Estimates, from a fitted model

ML-estimated modulus of compression [GPa]:
W2NdCaO8: 110
Nb4YbP12: 150
GeFe4Sb12: 90
CaGa2Si2: 66
K2Ce(NbO4)2: 79
HgAl2O4: 180
ZnCuSe2: 65
CrInS3: 64
Au0.1Pd0.9Te2: 63
MnZn2S3: 66
Ru4Nd6O17: 160
WVNb: 240
Al2K5IN4: 38
Zn0.96Mn0.04O: 140
Pm-3m LiSrF3: 79
Na2.85Cs0.15Sb: 20